Machine-learning estimates, not calculations

ML-predicted r²SCAN+rVV10 run on Fm-3m PbTe(100) on Fm-3m RbF(100) finished: work of separation per unit area = 0.26 J/m²
ML-predicted r²SCAN+rVV10 run on C2/m Pt3Si(110) on Fm-3m Co2FeAl(100) finished: work of separation per unit area = 3.98 J/m²
ML-predicted r²SCAN+rVV10 run on tetragonal TiAl3 (101) on tetragonal SrWO4 (001) (remark: this method failed a lab check: work of separation) finished: work of separation per unit area = 1.18 J/m²
ML-predicted r²SCAN+rVV10 run on P63/mmc Ho(10-10) on Pnma IrSi(011) finished: work of separation per unit area = 4.11 J/m²